Machine-learned estimates follow: all values approximate what the named method would give, and none is a calculation or measurement. Some random noise has been added.

Turning to one Pt atom in an interstitial position immediately neighbouring substitutional Cu on the Si site in SiGe, the ML-HSE06 binding energy (neutral pair relative to its separate neutral parts, positive if bound) amounts to 1.7 eV.
Property: neutral complex binding energy; system: a defect pair in α-quartz SiO2 with an extra F atom between lattice sites next to Pt at a site normally held by Si; ML-HSE06 value: 2.9 eV.
The entry for one Sb atom in place of a host S atom directly beside an adsorbed Cr atom in monolayer WS2 records the ML-HSE06 neutral-pair binding energy (positive when the pair is more stable than its separate neutral parts) as 2.0 eV.
For the Pt interstitial at an interface site in the TaNi2 (relaxed from COD 1522278)/Si(111) stack (remark: an idealized interface), the segregation energy (negative when the best interface site is more stable than a site inside the semiconductor) at the ML-r2SCAN level of theory is about -1.7 eV.
For the segregation energy per dopant atom for one N atom in an interstitial position sitting between the CaBi2 film and the Si(001) surface (remark: an idealized interface), the ML-r2SCAN value is -1.74 eV.
In the case of a defect pair in SiGe, ordered as zinc blende (the real alloy is random) with Na at a site normally held by Si next to an extra Ru atom between lattice sites, the defect-pair binding energy (all species neutral, positive for attraction) from ML-HSE06 is 2.22 eV.
For the V5Si3 (relaxed from COD 1539602)/SiGe(110) heterointerface hosting interstitial Cl (remark: an idealized interface), ML-r2SCAN gives the segregation energy (minimum dopant energy over interface sites minus its energy within the semiconductor) as about -2.8 eV.
ML-HSE06 neutral binding energy (referenced to the two isolated neutral defects, positive if pairing is favoured) for the Ga monovacancy and Cu substituting for Ga on neighbouring sites in Ga2O3 (C2/m): 0.9 eV.
The binding energy (cost of moving the two defects far apart, all species neutral) for an extra Nb atom between lattice sites with Se substituting for O as its nearest neighbour in rutile TiO2, according to ML-HSE06, is 0.2 eV.
Checked the ML-r2SCAN segregation energy per dopant atom for an extra H atom between lattice sites in the interfacial region of Pd5In3/Si(111) (remark: an idealized interface) and got -1.0 eV.
We consider Br substituting for S adjacent to Br on the S sublattice in bulk 2H-WS2, for which the ML-HSE06 complex binding energy (sum of the two neutral formation energies minus that of the neutral pair) is about 0.7 eV.
At the ML-HSE06 level, the binding energy (neutral pair relative to its separate neutral parts, positive if bound) for Ag at an interstitial site and a single Zr atom replacing Si in adjacent positions in the SiGe, ordered as zinc blende (the real alloy is random) lattice is about 2.1 eV.
For TiN(001) on MnP-type PtSi(011) with H at 5.1 atoms per nm² trapped beneath the film (remark: not checked against measurements), the work of separation after relaxation expected from ML-r2SCAN is 0.3 J/m2.
Note that the ML-r2SCAN work of separation after relaxation for a layer of CuAu(101) on a substrate of molybdenum disilicide-type WSi2(101) with an amount of B equivalent to 0.81 ML sandwiched between them (remark: not checked against measurements) is 1.95 J/m2.
For a system consisting of the Au(111)/scheelite-type BaWO4(001) interface after the addition of F at a coverage of 0.85 ML (remark: not checked against measurements), the ML-r2SCAN interfacial work of separation (both surfaces relaxed, impurity retained by the one that binds it more strongly) is 0.2 J/m2.
Based on ML-r2SCAN, the dopant segregation energy (best interface site relative to the semiconductor interior, negative if the interface is preferred) for the Te_Si substitutional defect at the interface that SiGe(001) forms with amorphous Ti0.8Si0.2O2 (remark: an idealized interface; a learned potential made the glass) is estimated at about -1.1 eV.
Method: ML-HSE06; property: neutral binding energy (referenced to the two isolated neutral defects, positive if pairing is favoured); structure: TiO2 (I41/amd) with one As atom in place of a host Ti atom sitting right next to the Li_Ti substitutional defect; value: 4.0 eV.
The entry for an extra Ti atom between lattice sites bound to a dopant-vacancy complex of composition S2V in germanium records the ML-HSE06 attachment energy (one extra neutral interstitial joining a neutral cluster, positive if bound) as 2.95 eV.
